These calculated values have been blurred a little, so none is exact.

This section concerns monolayer BiOBr stacked on monolayer Sb2Te2Se (remark: this method failed a lab check: barrier for holes), whose hole barrier from the lower sheet into the upper in approximate r2SCAN+rVV10 with HSE06 band edges is about 3.37 eV.
The predicted work of separation for Pnma PtSi(100) on Pnma TiB(001), using approximate r2SCAN+rVV10, is about 3.3 J/m².
In this work, the transition level above valence band (+2/0) for the (H_i + H_i) complex in hexagonal La2O3 at the approximate PBE0 level is about 3.35 eV.
The approximate HSE06 value of the binding energy (positive if they attract) (Fermi level at the valence band's top) for the (Sn_Ga + H_i) complex in GaN is about -0.84 eV.
Here the segregation energy (from the interior of In0.25Ga0.75N) for F_i at the In0.25Ga0.75N/GaN(0001) heterointerface (2.85 × 10¹⁴ atoms per square centimeter) is given by approximate r2SCAN as about 0.02 eV.
With exchange and correlation described by approximate HSE06, the binding energy (positive if they attract) (Fermi level at the conduction band's bottom) for Cl on O's site next to N on O's site in β-Ga2O3 (C2/m) is 0.8 eV.
Within the approximate HSE06 approximation, the valence band offset (In0.5Al0.5P less In0.5Ga0.5P) for the In0.5Al0.5P-on-In0.5Ga0.5P(001) heterointerface takes the value about -0.27 eV.
[approximate PBE0] The transition level above valence band (+4/+2) for the (Si_Zn + V_O) complex in ZnO (remark: Si_Zn–v_O(+4) may not be converged) is 2.37 eV.
For the metastable transition level below conduction band (0/-1) for Ge on Zr's site next to Ti on Zr's site in monoclinic ZrO2 (P21/c), the approximate HSE06 value is about 1.4 eV.
The predicted migration barrier (in all three dimensions) for P migration by the interstitial mechanism in Ge (Fd-3m, diamond-cubic, charge +1), using approximate r2SCAN, is about 0.26 eV.
If you need the binding energy (positive if they attract) (between neutral defects) for S on O's site next to Sc on Hf's site in monoclinic HfO2 (P21/c) (remark: a level of S_O–Sc_Hf may be missing), approximate HSE06 gives 1.35 eV.
For diffusion of interstitial Br in θ-Al2O3 (singly positive), the migration barrier (along [0 1 0]) at the approximate r2SCAN level of theory is 0.27 eV.
The short answer is that the approximate r2SCAN (Ansatz, unrelaxed, spin orbit: False) segregation energy from the bulk for the In-on-Ge defect in atomic layer 3 (site 4, next to 2 Ge and 2 Si atoms) of the Si0.5Ge0.5/amorphous Ti0.50(Si,Ge)0.50 junction, sample 9 is -0.71 eV.
[approximate r2SCAN] The free energy of segregation to grain boundaries for sulfur in tungsten at 750 K is about -3.00 eV.
If approximate HSE06 is used for the (B_C + Cl_C) complex in 4H-SiC, the resulting transition level below conduction band (0/-1) is -0.1 eV.
